{"compound": "Cd2Sn2AsP3", "space_group": "#5", "system": "P-on-As antisite (PAs), in the growth regime where the defect forms most readily", "method": "ML-r²SCAN with HSE06 band edges", "remark": "further charges may be stable", "formation energy E_f of the defect with charge 0 for a Fermi level at the top of the valence band [eV]": -0.03}
{"compound": "Sr7PuF16", "space_group": "#187", "method": "ML-r²SCAN", "average volume per atom [Å³/atom]": 15.2}